At the ML-r2SCAN with hybrid band edges level, monolayer WS2 covered by a-MgO (remark: a learned potential made the glass; this method failed a lab check) shows an electron barrier of 2.62 eV.